Estimated by a model fitted to DFT

crystal  symmetry  case  theory  result
HfZrO4  Pc  Re_Zr-Sc_Hf complex, an ordered alloy  ML-estimated HSE06  equilibrium binding energy at the conduction band's bottom -0.42 eV
bixbyite In2O3  -  nearest-neighbor pair of a H_i interstitial and Si substituting for In  ML-estimated HSE06  binding energy (positive if they attract) (Fermi level at the host's own trapped hole's level) 0.3 eV
wurtzite AlN  -  nearest-neighbor pair of tantalum at an aluminum site and substitutional oxygen on the nitrogen sublattice  surrogate HSE06  binding energy of the pair in charge state +3 -1.51 eV
4H-SiC  P63mc  S replacing a C atom paired with S substituting for C  ML-estimated HSE06  binding energy (positive if they attract) (S_C(0) + S_C(0) → S_C–S_C(0)) 0.27 eV
C  Fd-3m  N interstitial paired with O substituting for C at nearest-neighbour distance  estimated HSE06  binding energy (positive if they attract) (O_C(+1) + N_i(0) → O_C–N_i(+1)) 4.14 eV
anatase TiO2  -  complex of In occupying one Ti site and In at a site normally held by Ti at nearest-neighbour separation  ML-predicted HSE06  binding energy of the +1 complex 0.5 eV
zinc-blende SiGe  -  single C interstitial and interstitial C side by side, an ordered alloy  estimated HSE06  binding energy (positive if they attract) (C_i(-1) + C_i(0) → C_i–C_i(-1)) 2.47 eV
wurtzite GaN  -  yttrium substituting for gallium paired with interstitial nitrogen  ML-predicted HSE06  energy gain upon Y_Ga(0) + N_i(0) → Y_Ga–N_i(0) 0.32 eV